Machine-learning estimates, not calculations

monoclinic ZrO2 [P21/c], Ge on Zr's site next to interstitial vanadium (V, which isn't a vacancy)
functional: estimated HSE06
remark: shallow levels aren't counted
E(2+/3+) - E_VBM: 2.39 eV

α-quartz GeO2 [P3121, no. 152], complex of a substitutional beryllium impurity at the germanium site and interstitial iron
functional: ML-predicted HSE06
remark: shallow levels aren't counted
E(1+/2+) - E_VBM: 0.85 eV

wurtzite AlN, complex of a substitutional iron impurity at the aluminum site and interstitial hydrogen
functional: ML-predicted HSE06
remark: shallow levels aren't counted
E(2-/1-) - E_VBM: 4.19 eV

ordered Hf0.5Zr0.5O2 [Pc, no. 7], complex of a substitutional indium impurity at the zirconium site and interstitial potassium, modeled as an ordered alloy
functional: surrogate HSE06
remark: shallow levels aren't counted
E(0/1+) - E_VBM: 0.5 eV

4H-SiC, complex of a substitutional indium impurity at the silicon site and interstitial oxygen
functional: surrogate HSE06
remark: shallow levels aren't counted
E(1-/0) - E_VBM: 1.32 eV

hexagonal GaN, complex of a substitutional boron impurity at the gallium site and a substitutional potassium impurity at the gallium site
functional: ML-predicted HSE06
remark: shallow levels aren't counted
E(2-/1-) - E_VBM: 1.66 eV

o-HfO2 [Pca21, no. 29], complex of a substitutional potassium impurity at the hafnium site and a substitutional silicon impurity at the oxygen site
functional: ML-predicted HSE06
remark: shallow levels aren't counted
E(3-/1-) - E_VBM: 3.68 eV

BN [F-43m, no. 216], complex of a nitrogen-site vacancy and interstitial fluorine
functional: ML-HSE06
remark: shallow levels aren't counted
E(1-/0) - E_VBM: 5.24 eV

zircon-type HfSiO4, complex of a substitutional beryllium impurity at the silicon site and interstitial nitrogen
functional: surrogate HSE06
remark: shallow levels aren't counted
E(1+/3+) - E_VBM: 0.8 eV

fluorite CeO2, complex of a substitutional lanthanum impurity at the cerium site and interstitial vanadium
functional: estimated HSE06
remark: shallow levels aren't counted
E(1+/2+) - E_VBM: 2.45 eV

sphalerite-type CdTe, complex of a substitutional niobium impurity at the cadmium site and a substitutional tantalum impurity at the cadmium site
functional: ML-predicted HSE06
remark: shallow levels aren't counted
E(1+/2+) - E_VBM: 1.09 eV

GaSb-I, complex of a substitutional carbon impurity at the antimony site and a substitutional potassium impurity at the gallium site
functional: surrogate HSE06
remark: shallow levels aren't counted
E(3-/2-) - E_VBM: 0.57 eV

diamond cubic Si [Fd-3m], Bi on Si's site next to interstitial Li
functional: estimated HSE06
remark: shallow levels aren't counted
E(1+/2+) - E_VBM: 0.78 eV

rutile SnO2, complex of a substitutional iodine impurity at the oxygen site and a substitutional phosphorus impurity at the oxygen site
functional: ML-predicted HSE06
remark: shallow levels aren't counted
E(1+/2+) - E_VBM: 1.78 eV

rhombohedral perovskite LaAlO3, complex of lanthanum on the oxygen site and a substitutional tin impurity at the aluminum site
functional: estimated HSE06
remark: shallow levels aren't counted
E(2+/4+) - E_VBM: 2.97 eV

wurtzite BeO [P63mc, no. 186], complex of a substitutional strontium impurity at the beryllium site and interstitial nickel
functional: ML-estimated HSE06
remark: shallow levels aren't counted
E(4-/2-) - E_VBM: 9.52 eV